Read every value below as a machine-learned estimate of what the stated method would give, not as a calculation or measurement. Some random noise has been added.

The ML-estimated r2SCAN number for the segregation energy (dopant energy at the best interface site minus that inside the semiconductor) of a single Cu interstitial sitting between the GdSi2 (ThSi2 type) film and the Si(110) surface (remark: an idealized interface) is -1.30 eV.
The ML-estimated r2SCAN relaxed work of separation (cost per unit area of detaching the film, with the impurity on the more favourable face) for the Os(0001)/δ-MoN-type MoN(10-10) boundary decorated with 0.75 ML of Ti (remark: not checked against measurements) is 4.31 J/m².
For the work of separation for an interface holding 0.85 ML of Cr between Al(111) and B-ended aluminium diboride-type AlB2(0001) (remark: not checked against measurements), the ML-estimated r2SCAN value is about 3.8 J/m².
Our ML-estimated HSE06 estimate of the neutral-pair binding energy for one Sb atom in place of a host Se atom next to Pd occupying one W site in monolayer WSe2 is 1.1 eV.
In this work, the bulk-to-interface transfer energy (dopant energy at the best interface site minus that in the semiconductor) for one O atom in an interstitial position located at the Ge(110)/Rh boundary (remark: an idealized interface) at the ML-estimated r2SCAN level is about -0.5 eV.
Here the binding energy of the added interstitial for a cluster of one S substituted next to a vacancy in Si (Fd-3m) after capturing the Au_i defect (remark: all defects neutral) is given by ML-estimated HSE06 as 4.9 eV.
In the ML-estimated HSE06 description of the Mn_W substitutional defect immediately neighbouring the P_Se substitutional defect in monolayer WSe2, the defect binding energy (pair and separate parts all uncharged, positive means bound) is 1.2 eV.
ML-estimated r2SCAN | a single Ti interstitial at the interface that Ge(001) forms with GdSi (remark: an idealized interface) | minimum segregation energy (interface minus semiconductor interior, at the most favourable site) | -2.56 eV
Next is the Br_O substitutional defect paired with Ga substituting for Al at nearest-neighbour distance in α-Al2O3, where ML-estimated HSE06 puts the neutral binding energy (referenced to the two isolated neutral defects, positive if pairing is favoured) at 1.05 eV.
